ML-hybrid DFT (HSE06) gives Ga$_{20}$O$_{48}$ReSc$_{11}$ (space group F222, orthorhombic) a high-frequency dielectric constant of 3.99.
ML-DFT (r2SCAN) predicts that Na3ScTe3 (space group C2/c) has a r2SCAN electronic dielectric constant of 5.54.
ML-DFT (r2SCAN) gives BeCa$_2$P$_4$Zn$_3$ (space group P2$_1$/m, monoclinic) a high-frequency dielectric constant of 9.6.
ML-PBE0 predicts that Hf$_2$Li$_3$O$_{10}$SrTa (space group P2$_1$/c, monoclinic) has a high-frequency dielectric constant of 3.84.
ML-hybrid DFT (HSE06) predicts that BaSe (space group Cmcm) has a high-frequency dielectric constant of 4.98.
ML-DFT (r2SCAN) predicts that Mg$_4$MnN$_4$ (space group Imm2, orthorhombic) has a high-frequency dielectric constant of 7.33.
ML-r2SCAN and r2SCAN+rVV10 predicts that C$_{24}$H$_{36}$CoN$_2$O$_8$ (space group P1, triclinic) has a high-frequency dielectric constant of 2.65.
ML-r2SCAN and r2SCAN+rVV10 predicts that Ho2MgSe4 (space group Fd-3m) has a high-frequency dielectric constant of 5.71.
ML-DFT (r2SCAN) gives Mg$_2$O$_6$S$_2$Tc (space group P-1, triclinic) a r2SCAN electronic dielectric constant of 3.89.
ML-DFT (r2SCAN) gives Br$_3$H$_4$NZn (space group P1, triclinic) a r2SCAN electronic dielectric constant of 3.03.
ML-hybrid DFT (HSE06) predicts that AsCu$_3$O$_4$ (space group P-3m1, trigonal) has a high-frequency dielectric constant of 4.49.
ML-hybrid DFT (HSE06) predicts that zinc pyrophosphate (space group C2/c, monoclinic) has a high-frequency dielectric constant of 2.80.